Compound, Space group, Case, Functional, Remark, Result
SrZnMnSe3, Pm, (010) surface, ML-DFT (r2SCAN), -, ionization potential 5.20 eV
AlVSiBO6, P21/c, -, ML-r2SCAN+U, -, effective mass of electrons 0.86 m0
Ca4Y2GeSe5, C2/m, -, ML-DFT (r2SCAN), without LO-TO splitting, highest phonon wavenumber at q = 0 (without LO–TO splitting) 226 cm⁻¹
La28In17Ge7, P3m1, -, ML-DFT (r2SCAN), -, K_0 49.1 GPa